Al0.1875Ga0.8125As0.9375Sb0.0625/In0.0625Al0.0625Ga0.875As interface, (110) orientation, at the in-plane lattice constant of GaAs | ML-HSE06+SOC (remark: this method failed a lab check) | electron barrier from the first layer into the second: -0.14 eV